{"formula": "Ba2CaBeO4", "sg": "P21/c, #14", "xc": "ML-HSE", "estimated band gap [eV]": 4.72}
{"formula": "Bi6WO12", "sg": "R-3, #148", "xc": "ML-HSE", "estimated band gap [eV]": 3.33}
{"formula": "Mg4Hf7N12", "sg": "C2, #5", "xc": "ML-HSE", "estimated band gap [eV]": 1.75}
{"formula": "K2Au3S2I", "sg": "R-3m", "xc": "ML-G0W0 with spin-orbit coupling", "estimated band gap [eV]": 3.30}
{"formula": "CoIn2Te4", "sg": "Cm, #8", "xc": "ML-HSE", "estimated band gap [eV]": 1.16}
{"formula": "C4H14ClErO9", "sg": "C2/c", "xc": "ML-HSE", "remark": "4f levels left out", "estimated band gap [eV]": 6.96}
{"formula": "PdSiS3", "sg": "Cmmm, #65", "xc": "ML-HSE06 with spin-orbit coupling", "estimated band gap [eV]": 2.12}
{"formula": "MnZnWO6", "sg": "R3c, #161", "xc": "ML-HSE", "estimated band gap [eV]": 2.90}
{"formula": "AuTa2S6", "sg": "C2/m, #12", "xc": "ML-HSE", "estimated band gap [eV]": 0.00}
{"formula": "ordered Mg0.0625Zn0.9375BeTe2", "sg": "I-4, #82", "xc": "ML-HSEsol", "estimated band gap [eV]": 2.73}
{"formula": "K9ZnTe2H7", "sg": "I-43d, #220", "xc": "ML-HSE", "estimated band gap [eV]": 3.72}
{"formula": "Sr5Ag2Zn", "sg": "I4/mcm, #140", "xc": "ML-HSE", "estimated band gap [eV]": 0.00}
{"formula": "Ta9O21(AsO4)", "sg": "I-4, #82", "xc": "ML-HSE", "estimated band gap [eV]": 4.45}
{"formula": "RbAgI2", "sg": "I4/mcm, #140", "xc": "ML-HSE", "estimated band gap [eV]": 3.36}
{"formula": "Pd3SnP16F48", "sg": "R3m, #160", "xc": "ML-HSE", "estimated band gap [eV]": 1.58}
{"formula": "Ag2HgGeS4", "sg": "I-4, #82", "xc": "ML-QSGW", "estimated band gap [eV]": 1.98}
{"formula": "MoP3W2O12F3", "sg": "P-1", "xc": "ML-HSE", "estimated band gap [eV]": 1.46}
{"formula": "BeTaTeO6", "sg": "P312, #149", "xc": "ML-HSE", "estimated band gap [eV]": 0.00}
{"formula": "ordered Ba1.5Sr0.5NF", "sg": "Cm, #8", "xc": "ML-HSE", "estimated band gap [eV]": 2.09}
{"formula": "BaTa2O6 (barium metatantalate)", "sg": "Pbcn, #60", "xc": "ML-HSE", "estimated band gap [eV]": 5.70}
{"formula": "CuTi2Pt3", "sg": "Cmcm, #63", "xc": "ML-GW (G0W0@r2SCAN)", "estimated band gap [eV]": 0.38}
{"formula": "SiBr2Cl2 (silicon dibromide dichloride)", "sg": "P21/c, #14", "xc": "ML-HSE", "estimated band gap [eV]": 5.99}
{"formula": "Mg3Al2Se6", "sg": "Pca21, #29", "xc": "ML-HSE06+D3", "estimated band gap [eV]": 3.39}
{"formula": "MnO(CrO4)", "sg": "C2/c, #15", "xc": "ML-HSE", "estimated band gap [eV]": 2.13}